Estimated by a model fitted to DFT

diamond-cubic elemental silicon, $\mathrm{Fe_{i}}$ migration, +2 charge state by ML-predicted hybrid DFT (HSE06) => migration barrier 0.78 eV
θ-aluminum(III) oxide, migration of the $\mathrm{Sr_{Al}}$–$\mathrm{V_{Al}}$ pair, -4 charge state by ML-predicted hybrid DFT (HSE06) => migration barrier 2.99 eV
InP [F-43m], Ni migration by the interstitial mechanism, zinc-blende, charge +2 by ML-estimated DFT (r2SCAN) => migration barrier 0.95 eV
La2O3 [P-3m1], P migration by the vacancy mechanism, hexagonal, on O's site, paired with a vacancy of O, charge +1 by estimated DFT (r2SCAN) => migration barrier 1.51 eV
SrTiO3 [I4/mcm], Al migration by the interstitial mechanism, tetragonal, charge +3 by ML-estimated DFT (r2SCAN) => migration barrier 0.82 eV
C [Fd-3m], Al migration by the vacancy mechanism, diamond-cubic, on C's site, paired with a vacancy of C, charge +1 by ML-estimated DFT (r2SCAN) => migration barrier 8.78 eV
wurtzite gallium mononitride, $\mathrm{Mo_{i}}$ migration, +4 charge state by estimated DFT (r2SCAN) => migration barrier 1.7 eV
β-gallium sesquioxide, $\mathrm{Br_{i}}$ migration, +3 charge state by ML-estimated DFT (r2SCAN) => migration barrier 0.73 eV